# Output of a DFT surrogate for known or invented materials (not first-principles results)

We ran ML-DFT-r2SCAN on HfMg on amorphous HfO2 (remark: a learned potential made the glass) and found that its unrelaxed W$_{ad}$ is 2.36 J m⁻². When crystalline Zr3HfN4 on amorphous Al2O3 is calculated with ML-DFT-r2SCAN (remark: a learned potential made the glass), the unrelaxed W$_{ad}$ is 1.28 J m⁻². We ran ML-DFT-r2SCAN on Sb on amorphous Al2O3 (remark: a learned potential made the glass) and found that its unrelaxed W$_{ad}$ is 0.23 J m⁻². We ran ML-DFT-r2SCAN on a Ga$_3$Mo electrode on amorphous zirconia (remark: a learned potential made the glass) and found that its unrelaxed W$_{ad}$ is 0.82 J m⁻². When a largely disordered zirconium electrode on amorphous zirconia is calculated with ML-DFT-r2SCAN (remark: a learned potential made the glass), the unrelaxed W$_{ad}$ is 4.52 J m⁻². We ran ML-DFT-r2SCAN on a BaCo electrode on amorphous alumina (remark: a learned potential made the glass) and found that its unrelaxed W$_{ad}$ is 1.94 J m⁻². When a Ta$_3$Ti electrode on amorphous zirconia is calculated with ML-DFT-r2SCAN (remark: a learned potential made the glass), the unrelaxed W$_{ad}$ is 4.03 J m⁻². We ran ML-DFT-r2SCAN on Nb3Sb on amorphous ZrO2 with 4.5 O/nm² between them (remark: a learned potential made the glass) and found that its unrelaxed W$_{ad}$ is 2.93 J m⁻².